At the ML model of the study of adsorption in HSE06+D4 (starting from r2SCAN's structures) level, a (001) slab of lead tellurate (P2_12_12, orthorhombic) shows an adsorption energy of H by HSE06+D4 of -0.18 eV. At the ML-RPBE level, a (110) slab of gallium(II) sulfide (Imm2, orthorhombic) shows an adsorption energy of N by RPBE of 1.83 eV. At the ML-RPBE level, a (01-12) slab of ZrZn (R-3m, rhombohedral) shows an adsorption energy of N2 by RPBE of -2.34 eV. At the ML-RPBE level, the (101) surface of Ta7WMn16 (I4/mmm) shows an adsorption energy of H by RPBE of -0.78 eV. According to an ML model of the study of adsorption in HSE06+D4 (starting from r2SCAN+rVV10's structures), a (401) slab of Ca2TiSe4 (C2/m, monoclinic) has an adsorption energy of O by HSE06+D4 of 1.08 eV. According to an ML model of the study of adsorption in HSE06+D4 (starting from r2SCAN's structures), a (110) slab of LiNaGa2Se4 (I-4, tetragonal) has an adsorption energy of O by HSE06+D4 of 1.54 eV. At the ML-r²SCAN level, a (001) slab of TiGa2 (Fddd, orthorhombic) shows an adsorption energy of NH3 by r2SCAN of -0.98 eV. According to an ML model of the study of adsorption in HSE06 (starting from r2SCAN+rVV10's structures), a (103) slab of Hf2Ni2InSb (I-42d, tetragonal) has an adsorption energy of CO by HSE06 of -2.31 eV. According to ML-RPBE, a (110) slab of Mo7C2 (I4/mmm, tetragonal) has an adsorption energy of N by RPBE of -1.53 eV. At the ML model of the study of adsorption in HSE06 (starting from r2SCAN's structures) level, the (110) surface of Sr4Ni3C5 (C2221) shows an adsorption energy of H by HSE06 of -0.76 eV. According to ML-RPBE, a (112) slab of MgZrZn (I4mm, tetragonal) has an adsorption energy of OH by RPBE of -1.82 eV. According to ML-RPBE, the (001) surface of AlSn2Sb2RhO12 (P42nm) has an adsorption energy of O by RPBE of 2.72 eV.